# Machine-learning estimates for real and hypothetical materials (not calculations)

With ML-HSE, we obtain for a H interstitial defect (H_{i}) in cadmium monosulfide [Cmmm] (remark: further charges may be stable) a (0/+) thermodynamic transition level above the valence band edge of 1.24 eV.

Calculations on an In-for-C substitution (InC) in KLiC2 [Pnma] with ML-r2SCAN with HSE06 band edges (remark: further charges may be stable) yield a (0/+) thermodynamic transition level above the valence band edge of 2.33 eV.

With ML-HSE, we obtain for technetium on the gallium site in cubic Ga4AsP3 [P-43m] (remark: further charges may be stable) a (0/+) thermodynamic transition level above the valence band edge of 0.52 eV.

Calculations on a vacancy on the As sublattice (VAs) in NaTe2O5(AsO4) [P2_12_12_1] with ML-r2SCAN with HSE06 band edges (remark: further charges may be stable) yield a (0/+) thermodynamic transition level above the valence band edge of 1.56 eV.

With ML-HSE, we obtain for a Co-for-N substitution (CoN) in Ca3SnN3 [R-3] (remark: further charges may be stable) a (0/+) thermodynamic transition level above the valence band edge of 0.73 eV.

With ML-r2SCAN with HSE06 band edges, we obtain for a Ho dopant on an Ag site in tetragonal AgCuAl2S4 [No. 121] (remark: further charges may be stable; 4f levels left out) a (0/+) thermodynamic transition level above the valence band edge of 1.93 eV.

With ML-DD-RSH-CAM, we obtain for the O self-interstitial (O_{i}) in scandium(III) phosphate [P2_1/m] (remark: further charges may be stable) a (0/+) thermodynamic transition level above the valence band edge of 2.77 eV.

Calculations on O vacancy in LiMgInSeO2 [Pbca] with ML-HSE (remark: further charges may be stable) yield a (0/+) thermodynamic transition level above the valence band edge of 1.25 eV.

Calculations on a La-for-Ba substitution (LaBa) in barium magnesium tungstate [Fm-3m] with ML-HSE (remark: further charges may be stable) yield a (0/+) thermodynamic transition level above the valence band edge of 3.78 eV.

Calculations on a Br-for-O substitution (BrO) in LaBiLi2O2S2 [P4mm] with ML-r2SCAN with HSE06 band edges (remark: further charges may be stable) yield a (0/+) thermodynamic transition level above the valence band edge of 2.33 eV.

With ML-HSE, we obtain for O vacancy in Sr2ZrSi2O8 [P4bm] (remark: further charges may be stable) a (0/+) thermodynamic transition level above the valence band edge of 5.00 eV.

With ML-HSE, we obtain for interstitial O in Ca3La2MgTa2O12 [P1] (remark: further charges may be stable) a (0/+) thermodynamic transition level above the valence band edge of 0.90 eV.

Calculations on a La-on-vanadium antisite defect (La_{V}) in LaVOS [P4/nmm] with ML-r2SCAN with HSE06 band edges (remark: further charges may be stable) yield a (0/+) thermodynamic transition level above the valence band edge of 0.57 eV.

With ML-r2SCAN+rVV10 with HSE06 band edges, we obtain for an In-for-C substitution (InC) in C16H30N2O4 [C2] (remark: further charges may be stable) a (0/+) thermodynamic transition level above the valence band edge of 2.46 eV.

With ML-DD-RSH-CAM, we obtain for a Sn-on-Se antisite defect (SnSe) in Mg6SnGe2Se12 [P31m] (remark: further charges may be stable) a (0/+) thermodynamic transition level above the valence band edge of 1.48 eV.

Calculations on a Co-for-Sn substitution (CoSn) in orthorhombic magnesium tin nitride with ML-HSE (remark: further charges may be stable) yield a (0/+) thermodynamic transition level above the valence band edge of 0.52 eV.